# Predictions of a model fitted to DFT for real and hypothetical materials

amorphous lead niobium hafnium bismuth oxide (Pb<sub>0.46</sub>Nb<sub>0.24</sub>Hf<sub>0.22</sub>Bi<sub>0.08</sub>O<sub>1.62</sub>) / ML-r2SCAN with HSE06's shift (remark: a learned potential made the glass; this method failed a lab check) / estimated Tauc bandgap E<sub>g</sub> 3.4 eV
amorphous TaON (33.2 at.% Ta, 34.8 at.% O and 32.1 at.% N) / ML-r2SCAN with HSE06's shift (remark: a learned potential made the glass; this method failed a lab check) / estimated Tauc bandgap E<sub>g</sub> 3.2 eV
amorphous Ge-Se-As (34 at.% Se and 27 at.% As, balance Ge) / ML-r2SCAN with HSE06's shift (remark: a learned potential made the glass; this method failed a lab check) / estimated Tauc bandgap E<sub>g</sub> 0.8 eV
a-Lu–Ta–O (20.3 at.% Lu, 14.1 at.% Ta and 65.6 at.% O) / ML-r2SCAN with HSE06's shift (remark: a learned potential made the glass; this method failed a lab check) / estimated Tauc bandgap E<sub>g</sub> 5.0 eV
amorphous Hf68Ga29Bi3 oxide / ML-r2SCAN with HSE06's shift (remark: a learned potential made the glass; this method failed a lab check) / estimated Tauc bandgap E<sub>g</sub> 4.9 eV
amorphous Zn62Sn20W13Bi5 oxide / ML-r2SCAN with HSE06's shift (remark: a learned potential made the glass; this method failed a lab check) / estimated Tauc bandgap E<sub>g</sub> 3.2 eV
amorphous SiYWON (24.5 at.% Si, 8.1 at.% Y, 4 at.% W, 43.7 at.% O and 19.7 at.% N) / ML-r2SCAN with HSE06's shift (remark: a learned potential made the glass; this method failed a lab check) / estimated Tauc bandgap E<sub>g</sub> 4.1 eV
amorphous Si71B20Al9 oxynitride with 39% N / ML-r2SCAN with HSE06's shift (remark: a learned potential made the glass; this method failed a lab check) / estimated Tauc bandgap E<sub>g</sub> 5.3 eV
amorphous tantalum germanium lanthanum oxide (Ta<sub>0.49</sub>Ge<sub>0.33</sub>La<sub>0.18</sub>O<sub>2.155</sub>) / ML-r2SCAN with HSE06's shift (remark: a learned potential made the glass; this method failed a lab check) / estimated Tauc bandgap E<sub>g</sub> 5.0 eV
amorphous Sr-Si-O (cation ratio Sr:Si = 77:23) / ML-r2SCAN with HSE06's shift (remark: a learned potential made the glass; this method failed a lab check) / estimated Tauc bandgap E<sub>g</sub> 4.6 eV
amorphous Te-Ga-Sb-Se (17 at.% Ga, 15 at.% Sb and 7 at.% Se, balance Te) / ML-r2SCAN with HSE06's shift (remark: a learned potential made the glass; this method failed a lab check) / estimated Tauc bandgap E<sub>g</sub> 0.7 eV
amorphous Te-Sb-Se (28 at.% Sb and 28 at.% Se, balance Te) / ML-r2SCAN with HSE06's shift (remark: a learned potential made the glass; this method failed a lab check) / estimated Tauc bandgap E<sub>g</sub> 0.7 eV
amorphous hafnium titanium yttrium oxide (Hf<sub>0.63</sub>Ti<sub>0.29</sub>Y<sub>0.08</sub>O<sub>1.96</sub>) / ML-r2SCAN with HSE06's shift (remark: a learned potential made the glass; this method failed a lab check) / estimated Tauc bandgap E<sub>g</sub> 4.3 eV
amorphous Hf-Se-Sb (39 at.% Se and 7 at.% Sb, balance Hf) / ML-r2SCAN with HSE06's shift (remark: a learned potential made the glass; this method failed a lab check) / estimated Tauc bandgap E<sub>g</sub> 2.4 eV
amorphous boron germanium silicon oxide (B<sub>0.37</sub>Ge<sub>0.34</sub>Si<sub>0.29</sub>O<sub>1.815</sub>) / ML-r2SCAN with HSE06's shift (remark: a learned potential made the glass; this method failed a lab check) / estimated Tauc bandgap E<sub>g</sub> 6.0 eV
amorphous gallium silicon tungsten oxide (Ga<sub>0.61</sub>Si<sub>0.22</sub>W<sub>0.17</sub>O<sub>1.865</sub>) / ML-r2SCAN with HSE06's shift (remark: a learned potential made the glass; this method failed a lab check) / estimated Tauc bandgap E<sub>g</sub> 4.4 eV
amorphous Hf-Al-O (cation ratio Hf:Al = 87:13) / ML-r2SCAN with HSE06's shift (remark: a learned potential made the glass; this method failed a lab check) / estimated Tauc bandgap E<sub>g</sub> 5.5 eV
amorphous tungsten magnesium tantalum oxide (W<sub>0.4</sub>Mg<sub>0.38</sub>Ta<sub>0.22</sub>O<sub>2.13</sub>) / ML-r2SCAN with HSE06's shift (remark: a learned potential made the glass; this method failed a lab check) / estimated Tauc bandgap E<sub>g</sub> 4.4 eV
amorphous silicon sodium phosphorus hafnium oxide (Si<sub>0.59</sub>Na<sub>0.28</sub>P<sub>0.08</sub>Hf<sub>0.05</sub>O<sub>1.62</sub>) / ML-r2SCAN with HSE06's shift (remark: a learned potential made the glass; this method failed a lab check) / estimated Tauc bandgap E<sub>g</sub> 6.4 eV
amorphous La52S48 / ML-r2SCAN with HSE06's shift (remark: a learned potential made the glass; this method failed a lab check) / estimated Tauc bandgap E<sub>g</sub> 2.9 eV
amorphous tantalum calcium zirconium oxide (Ta<sub>0.63</sub>Ca<sub>0.33</sub>Zr<sub>0.04</sub>O<sub>1.985</sub>) / ML-r2SCAN with HSE06's shift (remark: a learned potential made the glass; this method failed a lab check) / estimated Tauc bandgap E<sub>g</sub> 4.9 eV
amorphous Ta45Hf22Si18Fe15 oxide / ML-r2SCAN with HSE06's shift (remark: a learned potential made the glass; this method failed a lab check) / estimated Tauc bandgap E<sub>g</sub> 4.7 eV
amorphous S-Ga-Te (11 at.% Ga and 4 at.% Te, balance S) / ML-r2SCAN with HSE06's shift (remark: a learned potential made the glass; this method failed a lab check) / estimated Tauc bandgap E<sub>g</sub> 1.7 eV
amorphous Se-As-Te-Al (28 at.% As, 21 at.% Te and 5 at.% Al, balance Se) / ML-r2SCAN with HSE06's shift (remark: a learned potential made the glass; this method failed a lab check) / estimated Tauc bandgap E<sub>g</sub> 1.1 eV
amorphous indium tungsten tin hafnium oxide (In<sub>0.37</sub>W<sub>0.34</sub>Sn<sub>0.15</sub>Hf<sub>0.14</sub>O<sub>2.155</sub>) / ML-r2SCAN with HSE06's shift (remark: a learned potential made the glass; this method failed a lab check) / estimated Tauc bandgap E<sub>g</sub> 3.9 eV
amorphous B-Ti-O (cation ratio B:Ti = 92:8) / ML-r2SCAN with HSE06's shift (remark: a learned potential made the glass; this method failed a lab check) / estimated Tauc bandgap E<sub>g</sub> 5.3 eV
amorphous Ge-As-Se (35 at.% As and 30 at.% Se, balance Ge) / ML-r2SCAN with HSE06's shift (remark: a learned potential made the glass; this method failed a lab check) / estimated Tauc bandgap E<sub>g</sub> 0.8 eV
a-Si–Al–Ca–O (26.3 at.% Si, 5 at.% Al, 4.3 at.% Ca and 64.4 at.% O) / ML-r2SCAN with HSE06's shift (remark: a learned potential made the glass; this method failed a lab check) / estimated Tauc bandgap E<sub>g</sub> 7.0 eV
amorphous aluminum boron barium silicon oxide (Al<sub>0.41</sub>B<sub>0.34</sub>Ba<sub>0.16</sub>Si<sub>0.09</sub>O<sub>1.465</sub>) / ML-r2SCAN with HSE06's shift (remark: a learned potential made the glass; this method failed a lab check) / estimated Tauc bandgap E<sub>g</sub> 6.4 eV
amorphous Te-Ge-Si-S (29 at.% Ge, 16 at.% Si and 12 at.% S, balance Te) / ML-r2SCAN with HSE06's shift (remark: a learned potential made the glass; this method failed a lab check) / estimated Tauc bandgap E<sub>g</sub> 0.8 eV
amorphous yttrium zirconium silicon titanium oxide (Y<sub>0.38</sub>Zr<sub>0.26</sub>Si<sub>0.21</sub>Ti<sub>0.15</sub>O<sub>1.81</sub>) / ML-r2SCAN with HSE06's shift (remark: a learned potential made the glass; this method failed a lab check) / estimated Tauc bandgap E<sub>g</sub> 4.6 eV
amorphous Ge-Si-O (cation ratio Ge:Si = 60:40) / ML-r2SCAN with HSE06's shift (remark: a learned potential made the glass; this method failed a lab check) / estimated Tauc bandgap E<sub>g</sub> 5.4 eV